Machine-learning estimates, not calculations

formula & space group & system & method & migration barrier [eV] \\
\hline
4H-CSi & P6_3mc & iron diffusing interstitially, +3 charge state & ML-predicted DFT (r2SCAN) & 2.79 \\
fluorite-type NiSi2 & Fm-3m & vacancy-mediated cadmium diffusion on the nickel sublattice & surrogate DFT (r2SCAN) & 3.48 \\
AlN & - & vacancy-mediated rhenium diffusion on the aluminum sublattice, -2 charge state & ML-DFT (r2SCAN) & 2.84 \\
rutile O2Sn & P4_2/mnm & tungsten diffusing interstitially, +1 charge state & surrogate DFT (r2SCAN) & 1.11 \\
TeZn & - & antimony diffusing interstitially, +1 charge state & surrogate hybrid DFT (HSE06) & 0.74 \\
monoclinic HfO2 & P2_1/c & ruthenium diffusing interstitially, +2 charge state & ML-hybrid DFT (HSE06) & 3.8 \\
rock-salt CTi & Fm-3m & vacancy-mediated fluorine diffusion on the carbon sublattice & ML-predicted DFT (r2SCAN) & 3.42 \\
SiGe & F-43m & C migration by the interstitial mechanism, ordered zinc-blende, charge +2 & estimated DFT (r2SCAN) & 0.93 \\
rutile O2Ti & P4_2/mnm & manganese diffusing interstitially, +4 charge state & ML-predicted DFT (r2SCAN) & 1.22 \\
bixbyite In2O3 & Ia-3 & carbon diffusing interstitially, +4 charge state & ML-estimated DFT (r2SCAN) & 1.7 \\
SeZn & - & tin diffusing interstitially, +2 charge state & surrogate DFT (r2SCAN) & 0.96 \\
wurtzite BeO & P6_3mc & palladium diffusing interstitially, neutral & ML-estimated hybrid DFT (HSE06) & 0.57 \\
bulk 2H-S2W & P6_3/mmc & tin diffusing interstitially, neutral & ML-predicted DFT (r2SCAN) & 1.06 \\
diamond-cubic C & Fd-3m & vacancy-mediated silicon diffusion on the carbon sublattice, +2 charge state & ML-estimated hybrid DFT (HSE06) & 8.87 \\
bixbyite O3Sc2 & Ia-3 & vacancy-mediated rhenium diffusion on the scandium sublattice, -3 charge state & ML-predicted DFT (r2SCAN) & 3 \\
α-quartz O2Si & P3_221 & bromine diffusing interstitially, -1 charge state & ML-estimated hybrid DFT (HSE06) & 0.27 \\